Surrogate-model predictions

S on C's site next to S on C's site in 4H-SiC was studied in estimated HSE06, where its energy lowering upon pairing, S_C(+2) + S_C(+2) → S_C–S_C(+4) equals -1.84 eV.
Within ML-predicted HSE06, substitutional Te on the C site and a single O interstitial on neighbouring sites in cubic diamond (C) is found to have a neutral-state association energy of 3.58 eV.
Vacancy-assisted Mo on In sites (with V_In) with charge -3 in In2O3 [Ia-3] (bixbyite) was studied in estimated r2SCAN, where its kinetic barrier to long-range diffusion equals 2.71 eV.
The Ag_Si-Si_i complex in diamond cubic Si [Fd-3m] was studied in estimated HSE06, where its binding energy (positive if they attract) (Ag_Si(-1) + Si_i(0) → Ag_Si–Si_i(-1)) equals 2.84 eV.
The Zn-on-Al substitution directly beside Y substituting for Al in wurtzite AlN [P63mc] was studied in surrogate HSE06 (remark: shallow levels aren't counted), where its distance of the +1/0 level below the conduction band equals 5.41 eV.
The P-on-O substitution and C on the Hf sublattice side by side in monoclinic HfO2 was studied in ML-predicted HSE06, where its binding energy (positive if they attract) (C_Hf(0) + P_O(+3) → C_Hf–P_O(+3)) equals 4.23 eV.
As on Ga's site next to O on N's site in wurtzite GaN was studied in surrogate HSE06, where its binding energy (positive if they attract) (As_Ga(0) + O_N(+1) + 2 e⁻ → As_Ga–O_N(-1)) equals 0.98 eV.
Within estimated r2SCAN, P_i in charge state +1 in hafnon, HfSiO4 is found to have a rate-limiting migration barrier of 1.08 eV.
Within estimated HSE06, substitutional O on the S site in the first coordination shell of the N interstitial in 2H-MoS2 [P63/mmc] (remark: shallow levels aren't counted) is found to have a 0/-1 level below the conduction band minimum of 0.49 eV.
Within surrogate HSE06, the Y-on-Ga substitution with an extra H atom between lattice sites as its nearest neighbour in zinc-blende GaAs (remark: shallow levels aren't counted) is found to have a E(+1/-1) − E_VBM of 0.88 eV.
Within ML-predicted r2SCAN, interstitially diffusing Co in charge state +3 in ZrO2 (monoclinic) is found to have a migration enthalpy of 3.45 eV.
Sb migration by the interstitial mechanism in Al2O3 [C2/m] (θ-phase, charge +1) was studied in ML-estimated r2SCAN, where its activation energy for migration equals 0.49 eV.
Within ML-DFT-r2SCAN, vanadium hopping between interstitial positions in cubic SiGe [F-43m, cubic] (ordered zinc-blende, charge state 0) is found to have a migration barrier of 1.36 eV.
Within ML-HSE06, Ge at a site normally held by Be directly beside substitutional Br on the O site in wurtzite BeO [P63mc] is found to have a reaction energy gain for Br_O(+1) + Ge_Be(+2) → Br_O–Ge_Be(+3) of -1.48 eV.
The Hf_Si-Sn_Si complex in β-Si3N4 was studied in ML-estimated HSE06 (remark: shallow levels aren't counted), where its position of the 0/-2 level above the VBM equals 3.99 eV.
P on Zr's site next to Si on Hf's site in HfZrO4 [Pc] (an ordered alloy) was studied in surrogate HSE06 (remark: shallow levels aren't counted), where its +2/+1 level relative to the VBM equals 0.9 eV.
Zr on In's site next to interstitial O in crystalline InGaZnO4, with Ga and Zn ordered in rows was studied in ML-HSE06 (remark: shallow levels aren't counted), where its transition level above valence band (+1/-1) equals 2.35 eV.
Within ML-predicted HSE06, a single Ta atom replacing Y and a single Li interstitial on neighbouring sites in cubic Y2O3 [Ia-3] is found to have a charge-neutral pair binding energy of 0.61 eV.
Within ML-r2SCAN, Mn migration by the interstitial mechanism in Ga2O3 [C2/m] (β-phase, charge +4) is found to have a migration energy of 1.3 eV.
Within ML-predicted r2SCAN, Y_Rh + V_Rh complex in Rh (fcc) is found to have a migration barrier of 2.15 eV.
Within ML-predicted r2SCAN, interstitial tellurium diffusion in SiO2 [P3221] (α-quartz, charge +2) is found to have a kinetic barrier to long-range diffusion of 0.47 eV.
Within ML-predicted HSE06, Sc on the La sublattice immediately neighbouring As at a site normally held by La in A-type La2O3 is found to have a charge-conserving binding energy for As_La(+2) + Sc_La(+1) → As_La–Sc_La(+3) of 0.33 eV.
Within ML-estimated HSE06, a Cu atom at an interstitial site beside S at an O site in tetragonal SrTiO3 [I4/mcm] is found to have a charge-conserving binding energy for S_O(0) + Cu_i(+1) → S_O–Cu_i(+1) of 0.22 eV.
Within ML-estimated HSE06, an extra, interstitial chlorine atom beside boron substituting for nitrogen in hexagonal BN (remark: shallow levels aren't counted) is found to have a transition level below conduction band (0/-1) of 1.9 eV.